Rough figures, taken from calculations and perturbed at random

Within approximate HSE06, a complex of a substitutional B impurity at the Si site and a substitutional P impurity at the C site in 4H-CSi (remark: B_Si–P_C(0) can rearrange into a lower defect) is found to have an E_b (B(Si) (q = -1) + P(C) (q = +1) → (B(Si)-P(C)) (q = 0), energy cost of separating the pair) of 1.55 eV.

A complex of a substitutional C impurity at the S site and H at an interstitial site in molybdenite (MoS₂) (space group P6₃/mmc, #194) was studied in approximate HSE06, where its E_b (Fermi energy at mid-gap, energy cost of separating the pair) equals 3.76 eV.

Within approximate HSE06, a complex of a substitutional C impurity at the O site and a substitutional F impurity at the O site in m-HfO₂ is found to have an E_b (neutral defects, energy cost of separating the pair) of 3.5 eV.

Within approximate HSE06, C on Si's site next to interstitial Na in alpha-quartz SiO2 (space group P3221) (remark: the host may rearrange around C_Si–Na_i(-2); some electrons of C_Si–Na_i(-2) may be the host's own; C_Si–Na_i can rearrange into a lower defect; the host may rearrange around Na_i(-1)) is found to have an E_b (C(Si) (q = 0) + Naᵢ (q = -1) + e⁻ → (C(Si)-Naᵢ) (q = -2), energy cost of separating the pair) of 2.06 eV.

Within approximate HSE06, a complex of a substitutional Ca impurity at the Al site and a substitutional N impurity at the O site in alpha-Al₂O₃ (space group R3̄c, #167) is found to have an E_b (Ca(Al) (q = -1) + N(O) (q = -1) → (Ca(Al)-N(O)) (q = -2), energy cost of separating the pair) of -0.84 eV.

A complex of a substitutional Cl impurity at the O site and a substitutional Cl impurity at the O site in OZn was studied in approximate HSE06, where its E_b (Fermi energy at the valence band edge, energy cost of separating the pair) equals -0.31 eV.

A complex of a substitutional Be impurity at the In site and a substitutional C impurity at the P site in InP was studied in approximate HSE06, where its E_b (neutral defects, energy cost of separating the pair) equals -0.27 eV.

A complex of a substitutional Cl impurity at the S site and a substitutional Ta impurity at the W site in tungstenite (S₂W) (space group P6₃/mmc, #194) was studied in approximate HSE06, where its E_b (Cl(S) (q = +1) + Ta(W) (q = -1) → (Cl(S)-Ta(W)) (q = 0), energy cost of separating the pair) equals 0.65 eV.

Within approximate HSE06, Ga on Hf's site next to La on Hf's site in HfZrO4 (space group Pc) (an ordered alloy) (remark: the host may rearrange around Ga_Hf–La_Hf(0)) is found to have an E_b (neutral defects, energy cost of separating the pair) of 1.52 eV.

Within approximate HSE06, C on Si's site next to interstitial H in zinc-blende SiGe (space group F-43m) (an ordered alloy) (remark: C_Si–H_i can rearrange into a lower defect; C_Si(0) can rearrange into a lower defect) is found to have an E_b (Fermi energy at mid-gap, energy cost of separating the pair) of 1.39 eV.

A complex of a substitutional Si impurity at the Ga site and a substitutional Zn impurity at the Ga site in GaP was studied in approximate HSE06, where its E_b (neutral defects, energy cost of separating the pair) equals 2.82 eV.

A complex of C on a lattice site and Cl at an interstitial site in Si was studied in approximate HSE06 (remark: the host may rearrange around C_Si–Cl_i(0)), where its E_b (neutral defects, energy cost of separating the pair) equals 0.95 eV.